Note: every value here is a machine-learned estimate of the named method's result; none was calculated or measured. Some random noise has been added.

For the overall binding energy for the SeIn3V cluster in silicon (remark: all defects neutral), the estimated HSE06 value is 7.63 eV.
Estimated capture energy (drop in energy on adding one neutral interstitial to the neutral cluster) for the Cl_i defect added to the Ge2V cluster in Si (estimated HSE06): 4.01 eV.
Note on the vacancy-centred Sb2TeV cluster in silicon: total binding energy (energy released on assembling the neutral cluster from isolated neutral defects) with estimated HSE06 is about 6.4 eV.
If estimated HSE06 is used for a complex of one vacancy and three Sn and one N on adjoining lattice sites in Si (Fd-3m) (remark: all defects neutral), the resulting total vacancy-dopant binding energy is 4.7 eV.
The binding energy (separated minus paired, all defects neutral) that estimated HSE06 assigns to the B_i defect directly beside substitutional Nb in germanium is 1.9 eV.
Estimated interstitial detachment energy (cost of moving the added interstitial far from the cluster, all species neutral) for a single Hf interstitial held at a dopant-vacancy complex of composition S4V in Ge (estimated HSE06): 3.6 eV.
Based on estimated HSE06, the pair binding energy for the first-neighbour pair formed by a single Sr atom replacing Si and the In_Si substitutional defect in silicon (remark: all defects neutral) is estimated at 0.9 eV.
For a system consisting of the defect in silicon made by adding Cr at an interstitial site to the dopant-decorated vacancy GeV (remark: all defects neutral), the estimated HSE06 interstitial-to-cluster binding energy is 3.00 eV.
For a single Al atom replacing Ge paired with interstitial Nb at nearest-neighbour distance in Ge (Fd-3m), the estimated HSE06 defect binding energy (pair and separate parts all uncharged, positive means bound) is 1.5 eV.
The predicted trapping energy (energy released when the neutral cluster binds one more neutral interstitial) for a cluster of two Ge substituted next to a vacancy in silicon with a single F interstitial attached, using estimated HSE06, is about 3.03 eV.
The table lists the estimated HSE06 pairwise binding energy for the 1NN complex of a single W interstitial with substitutional Nb on the Si site in SiGe, ordered as zinc blende (the real alloy is random) (remark: all defects neutral) as about 1.6 eV.
Density functional theory with estimated HSE06 puts the defect binding energy (pair and separate parts all uncharged, positive means bound) for C on the Ge sublattice paired with Cr on a host lattice site at nearest-neighbour distance in Ge (Fd-3m) at 0.9 eV.
System: a single Ru interstitial added to a dopant-vacancy complex of composition Ga3V in germanium (remark: all defects neutral); functional: estimated HSE06; incremental interstitial binding energy: about 3.1 eV.
The entry for substitutional Pd on the Si site as a nearest neighbour of a single Na interstitial in Si (Fd-3m) records the estimated HSE06 pair binding strength (energy by which the neutral pair lies below its separate neutral constituents) as 1.1 eV.
The estimated HSE06 value of the incremental interstitial binding energy for a monovacancy with four Te substituted in its first shell in germanium after capturing the Nb interstitial (remark: all defects neutral) is about 0.79 eV.
System: a single S interstitial added to the Mg4V cluster in silicon (remark: all defects neutral); functional: estimated HSE06; interstitial-to-cluster binding energy: 4.93 eV.
